Surrogate-model predictions for possibly hypothetical materials:

Calculations on Ba₆K₈Lu₆O₄₂SnTe₇ [R3̄] with ML-r2SCAN, quasi-harmonic to first order yield a mean linear thermal expansion at 300 K by r2SCAN of 8.6 10⁻⁶/K.

With ML-r2SCAN on a learned potential's paths, we obtain for C migration by the vacancy mechanism in Th3PaC4 [Pm] (path: the easiest) a migration barrier of 1.89 eV.